Surrogate-model predictions

{"compound": "wurtzite AlN", "system": "nearest-neighbour pair of B on the Al sublattice and the Sn_Al substitutional defect", "method": "surrogate HSE06", "complex binding energy for total charge -1 [eV]": 0.72}
{"compound": "α-quartz SiO2", "system": "complex of As in place of one O atom and I at an O site", "method": "estimated HSE06", "remark": "shallow levels aren't counted", "location of ε(+1/0) above the valence band edge [eV]": 3.19}
{"compound": "4H-SiC", "system": "Bi_Si-La_Si complex", "method": "ML-HSE06", "binding energy (positive if they attract) (Bi_Si(+1) + La_Si(0) → Bi_Si–La_Si(+1)) [eV]": 0.18}
{"compound": "monoclinic ZrO2", "space_group": "P21/c, #14", "system": "interstitial vanadium adjacent to zirconium-site calcium", "method": "ML-predicted HSE06", "remark": "shallow levels aren't counted", "transition level above valence band (-1/-2) [eV]": 4.48}
{"compound": "bixbyite In2O3", "system": "Mg_In-Co_i complex", "method": "estimated HSE06", "binding energy (positive if they attract) (Mg_In(0) + Co_i(+2) → Mg_In–Co_i(+2)) [eV]": 1.61}
{"compound": "wurtzite ZnO", "system": "nearest-neighbor pair of lutetium substituting for zinc and silver at a zinc site", "method": "estimated HSE06", "binding energy for Ag_Zn(0) + Lu_Zn(+1) → Ag_Zn–Lu_Zn(+1) [eV]": 0.15}
{"compound": "diamond cubic Si", "space_group": "Fd-3m", "system": "Pd substituting for Si as a nearest neighbour of Bi at a site normally held by Si", "method": "estimated HSE06", "remark": "shallow levels aren't counted", "(0/-1) level measured from the valence band maximum [eV]": 0.88}
{"compound": "α-quartz GeO2", "system": "Be_Ge substitutional defect in the first coordination shell of P on the Ge sublattice", "method": "estimated HSE06", "remark": "shallow levels aren't counted", "position of the 0/-1 level above the VBM [eV]": 2.25}
{"compound": "β-Si3N4", "system": "Sc_Si-Sc_Si pair", "method": "ML-estimated HSE06", "remark": "shallow levels aren't counted", "CBM-referenced depth of ε(-1/-2) [eV]": 4.38}
{"compound": "zinc-blende ZnS", "system": "Al substituting for Zn next to Si in place of one Zn atom", "method": "ML-estimated HSE06", "binding energy for all-neutral constituents [eV]": 0.23}
{"compound": "TiC", "space_group": "Fm-3m", "system": "K_C bound to a nearest-neighbour C vacancy, rock-salt", "method": "ML-predicted r2SCAN", "energy barrier for diffusion (excluding formation) [eV]": 4.35}
{"compound": "monoclinic HfO2", "space_group": "P21/c", "system": "Mn_i-N_i pair", "method": "ML-estimated HSE06", "remark": "shallow levels aren't counted", "transition level above valence band (-1/-2) [eV]": 3.66}
{"compound": "hexagonal La2O3", "system": "C_La-C_La complex", "method": "ML-HSE06", "remark": "shallow levels aren't counted", "position of the +3/+2 level above the VBM [eV]": 0.75}
{"compound": "GaSb", "system": "-1 state of P on the Ga site paired with a Ga vacancy, zinc-blende", "method": "estimated r2SCAN", "diffusion barrier [eV]": 1.91}
{"compound": "germanium", "system": "interstitial Li next to interstitial N", "method": "ML-HSE06", "binding energy associated with Li_i(+1) + N_i(0) → Li_i–N_i(+1) [eV]": 0.59}
{"compound": "TiO2", "space_group": "I41/amd", "system": "P_O with a neighbouring V_O in charge state +1, anatase", "method": "ML-predicted HSE06", "migration barrier [eV]": 2.14}